amorphous Zr46Si42Al12 oxide; ML-r²SCAN (remark: a learned potential made the glass); static relative permittivity 11.0
amorphous strontium titanium oxide (Ti/(Sr+Ti) = 0.35); ML-r²SCAN (remark: a learned potential made the glass); static relative permittivity 14.4
amorphous N44H35Zn9Ni12 at 2.367 g/cm³; ML-r²SCAN (remark: a learned potential made the glass); static relative permittivity 10.3
amorphous silicon strontium oxide (Sr/(Si+Sr) = 0.28); ML-r²SCAN (remark: a learned potential made the glass); static relative permittivity 6.71
amorphous Si88La12 oxide; ML-r²SCAN (remark: a learned potential made the glass); static relative permittivity 5.55
amorphous hafnium indium silicon oxide (In/(Hf+In+Si) = 0.35, Si/(Hf+In+Si) = 0.07); ML-r²SCAN (remark: a learned potential made the glass); static relative permittivity 16.9
amorphous AlCaWMgON (21.1 at.% Al, 6.9 at.% Ca, 6.5 at.% W, 6.1 at.% Mg, 50.6 at.% O and 8.9 at.% N); ML-r²SCAN (remark: a learned potential made the glass); static relative permittivity 10.6
amorphous HfLaON (36 at.% Hf, 2.7 at.% La, 31.9 at.% O and 29.4 at.% N); ML-r²SCAN (remark: a learned potential made the glass); static relative permittivity 25.0